{"formula": "Ba2YAg8Ge4", "sg": "C2/c", "xc": "ML-DFT-r2SCAN", "plasma frequency [eV]": 2.7}
{"formula": "K5AuO2Br2", "sg": "Pbam", "case": "antisite K on the Br sublattice (K_Br)", "xc": "ML-r2SCAN with HSE06 band edges", "remark": "further charges may be stable", "acceptor level (0/-) above Ev [eV]": 2.4}
{"formula": "Zn3O2(CO3)", "sg": "P21", "xc": "ML-DFT-r2SCAN", "average electron effective mass [m₀]": 0.4}
{"formula": "YInMo3O8", "sg": "R-3m", "xc": "ML-r2SCAN+rVV10", "estimated band gap [eV]": 0.5}